Neural-network predictions for real and hypothetical materials (not simulated directly):

At the ML-r²SCAN+U+rVV10 level, Y4H6Sb2O6 (C2/m) shows a zero-point energy of 110 meV/atom. According to ML-r²SCAN, LaCr6Se8 (R-3) has a zero-point energy of 29.3 meV/atom. At the ML-r²SCAN level, scheelite-type GdAsO4 shows a zero-point energy of 72.7 meV/atom. According to ML-r²SCAN, monoclinic LiGaAs2O7 (C2) has a zero-point energy of 77 meV/atom. At the ML-r²SCAN level, Zn2Cu14SnGe7Se32 (P-1) shows a zero-point energy of 27.6 meV/atom. According to ML-r²SCAN+rVV10, Zn2CdTe3 (Cc) has a zero-point energy of 22.1 meV/atom. According to ML-r²SCAN+rVV10, monoclinic Cs2GeSe4 (C2/m) has a zero-point energy of 21.5 meV/atom. According to ML-r²SCAN+rVV10, monoclinic Cd3Ga2Cl8 (C2/m) has a zero-point energy of 24.8 meV/atom.